Machine-learning estimates, not calculations

compound	theory	remark	interface separation energy [J/m²]
Fd-3m La2Zr2O7(110) on Fd-3m MgSc2S4(110)	ML-r2SCAN+rVV10	-	0.8
ZrB2 (0001) deposited on Y6WO12 (11-20)	ML-r2SCAN+rVV10	this method failed a lab check: work of separation	1.8